Estimates, from a fitted model

# ML-estimated refractive index; ML-estimated thermal conductivity [W/(m K)]; ML-estimated forbidden gap [eV]; ML-estimated formation energy [eV/at.]; ML-estimated modulus of elasticity [GPa]
Na$_{2}$CaCr$_{2}$O$_{8}$ | 1.86 2.50 2.5 -2.19 58
cubic K$_{3}$Ag$_{3}$Al$_{2}$F$_{12}$ [Ia-3d, #230] | 1.46 1.12 5.0 -2.84 61
NdCd2As2 [P-3m1] | 3.93 2.79 0.65 -0.75 85
Mn0.34Zn0.66S | 2.30 4.19 3.3 -1.02 69
Rb$_{7}$MnTc$_{3}$F$_{21}$ | 1.50 1.22 3.1 -2.84 36.3
NaH3SeO5 | 1.51 1.31 5.2 -1.17 33.1
GeH$_{4}$NF$_{3}$ | 1.51 1.47 6.1 -1.28 25.9
Ca4Zn2Ge3SO15 [P21] | 1.68 1.60 5.3 -2.47 72
Tb$_{0.08}$La$_{0.92}$GaO$_{3}$ | 2.10 4.33 4.6 -3.10 212
Rb$_{9}$BaIn$_{3}$Br$_{20}$ | 1.69 0.415 3.6 -1.75 16.5
tetragonal NaY$_{0.99}$Ho$_{0.01}$F$_{4}$ [I4$_{1}$/a, #88] | 1.44 4.68 10.7 -4.01 84
LiLu$_{0.99}$Ho$_{0.01}$F$_{4}$ | 1.47 4.54 10.9 -4.02 92
NaSr$_{2}$BaF$_{6}$ | 1.45 9.2 9.0 -3.87 71
CsGaPdCl$_{2}$O$_{5}$ | 1.73 1.67 2.8 -1.22 29.5
Pr4Pb2CBr2O9 | 2.11 1.06 3.5 -2.67 78
MnMo2S5 | 3.70 9.1 1.3 -0.94 98
Ba2RhCl7 | 1.85 0.74 2.4 -2.08 31.2
SrNd$_{6}$Si$_{3}$B$_{6}$H$_{2}$O$_{26}$ | 1.81 1.97 6.2 -3.21 156
LiPb$_{2}$Cl$_{5}$ | 2.03 0.52 4.4 -1.44 26.5
Ca5Cr4Co3Si3O20 | 1.95 3.18 2.8 -2.76 196
VCl$_{5}$ | 2.12 1.28 1.9 -1.08 14.9
Ca3Fe2Sn2Ge3O16 | 1.91 3.00 2.6 -2.28 118
cubic Na$_{2}$Cd$_{2}$(SeO$_{4}$)$_{3}$ [P2$_{1}$3, #198] | 1.68 2.13 4.1 -1.24 59
RbIn2As5O16 | 1.70 3.95 3.8 -1.64 77